Predictions of a model fitted to DFT for known or invented materials (not calculations):

Crystal & Symmetry & System & Method & Remark & Result \\
\hline
SThMg4Si2Mn2 & P4/mmm & - & ML-DFT (r2SCAN) & - & shear modulus μ 53 GPa \\
ordered Ba2.25Ca0.75In2Sb4(101) surface & C2/c & - & an ML model of the study of adsorption in HSE06 (starting from r2SCAN+rVV10's structures) & - & ΔE_O* (HSE06) -0.10 eV \\
interface of β-Al1.25Ga0.75O3 with β-Al1.5In0.25Ga0.25O3, (001) orientation, at the in-plane lattice constant of β-Al0.5Ga1.5O3 & - & - & an ML model of a dielectric-dependent hybrid with spin–orbit coupling & this method failed a lab check & barrier height for holes going from the first layer to the second layer 0.06 eV \\
WMoB & Fmmm & neutral W vacancy, W-rich & ML-DFT (r2SCAN) & - & formation energy 2.25 eV \\
InHg2AgS4 & Cm & Sn-for-In substitution & an ML model of the study of a defect (r2SCAN+rVV10, against HSE06's band edges) & further charges may be stable & defect formation enthalpy at mid-gap EF under the growth conditions most favourable to the defect -0.11 eV \\
CoInIr4(001) surface & P21/m & - & an ML model of the study of adsorption in HSE06 (starting from r2SCAN's structures) & - & ΔE_O* (HSE06) 1.29 eV \\
body-centered cubic platinum & - & dilute Rh solute & ML-DFT (r2SCAN) & - & heat of solution ΔH_sol from the pure element -0.16 eV \\
amorphous AlBaSiCaOx (Al:Ba:Si:Ca = 49:20:20:11) & - & - & ML-r2SCAN+rVV10 & a learned potential made the glass & Young's modulus 75 GPa \\
amorphous Co–W–Ta (77 at.% Co, 18 at.% W and 5 at.% Ta) & - & - & ML-DFT (r2SCAN) & a learned potential made the glass & formation energy 0.20 eV atom⁻¹ \\
MgZn2O3 & P-3m1 & (10-13) surface & ML-r2SCAN+rVV10 & - & ionisation energy 5.39 eV \\
V6NiP3Ir5Rh6(11-20) surface & R3m & - & ML-DFT (r2SCAN) & - & γ_surf 2.35 J/m^2 \\
Li15H13F2NO4 & P-1 & - & ML-r2SCAN+rVV10 & - & electron effective mass m* 1.59 m_0 \\
Ni2GeO4 (nickel germanate) & Pnma & (100) surface & ML-DFT (r2SCAN) & - & ionisation energy 5.32 eV \\
KGa(SO4)2 & Cm & - & ML-DFT (r2SCAN) & - & electron effective mass m* 0.61 m_0 \\
cubic InSb(110)/monoclinic Y2MoO6(010) heterojunction, coincidence cell 2 & - & - & ML-r2SCAN+rVV10 with HSE06 band edges & - & barrier height for holes going from the film to the substrate 2.90 eV \\
Ir2Mg3B2(001) surface & C2/m & - & ML-DFT (r2SCAN) & - & work function Φ 3.47 eV \\
Ru5MoTi6 & Immm & - & ML-DFT (r2SCAN) & - & shear modulus μ 105 GPa \\
amorphous WTiOx (W:Ti = 72:28) & - & - & ML-r2SCAN+rVV10 & a learned potential made the glass & formation energy -2.47 eV atom⁻¹ \\
ZnHoCsTe3 & Cmcm & Zr-for-Ho substitution & ML-r2SCAN+rVV10 with HSE06 band edges & further charges may be stable; 4f levels left out & ε(+1/0) − Ev 1.15 eV \\
interface of In0.0625Ga0.9375As with GaAs, (001) orientation, at the in-plane lattice constant of AlP & - & - & ML-HSE06 with spin–orbit coupling & this method failed a lab check & barrier height for electrons going from the first layer to the second layer 0.08 eV \\
ZrHfGeO6 & P321 & Nb-for-Zr substitution & ML-r2SCAN with HSE06 band edges & further charges may be stable & ε(+1/0) − Ev 3.92 eV \\
WTa2Hf13C9N7 & P4/mmm & - & ML-DFT (r2SCAN) & - & shear modulus μ 199 GPa \\
film of hexagonal Be(0001) on cubic AgCl(110), coincidence cell 2 & - & - & ML-r2SCAN+rVV10 & this method failed a lab check & interface separation energy 1.02 J/m^2 \\
interface of K0.5Ag0.5SbO3 with KTa0.5Nb0.5O3, (001) orientation, at the in-plane lattice constant of KTaO3 & - & - & an ML model of a dielectric-dependent hybrid with spin–orbit coupling & this method failed a lab check & barrier height for electrons going from the first layer to the second layer 1.73 eV \\